A machine-learned model estimated all of the following values to approximate the stated functional; they are not calculations or measurements. Some random noise has been added.

Note that the estimated HSE06 total binding energy for a complex of one vacancy and one Mg and three Te on adjoining lattice sites in Ge (Fd-3m) (remark: all defects neutral) is about 8.7 eV.
With the estimated HSE06 functional, the defect-pair binding energy (all species neutral, positive for attraction) for a complex of the F_Si substitutional defect and N at a site normally held by Si at nearest-neighbour separation in SiGe (F-43m) works out to about 1.0 eV.
[estimated HSE06] The interstitial binding energy (relative to the existing neutral cluster and a distant neutral interstitial, positive if bound) for germanium containing an interstitial Cl atom attached to the dopant-decorated vacancy AsV is 2.6 eV.
Our estimated r2SCAN estimate of the segregation energy for an interface between Y5Ge3 and Si(001) containing a substitutional P atom (remark: an idealized interface) is -1.1 eV.
Estimated r2SCAN+rVV10 | the interface between AgMg(110) and rhombohedral MoB2-type MoB2(10-14) containing 6.4 atoms of O per square nanometre (remark: this method has passed no lab check, and failed one on pairs that react) | impurity-modified work of separation | about 2.5 J/m²
Entry for interstitial O attached to a vacancy decorated with one In on adjacent substitutional sites in Si (Fd-3m) (remark: all defects neutral): estimated HSE06 stepwise interstitial binding energy = 2.28 eV.
With estimated HSE06, the neutral complex binding energy for the Al interstitial as a nearest neighbour of Te on the Sb sublattice in zinc-blende GaSb is about 0.2 eV.
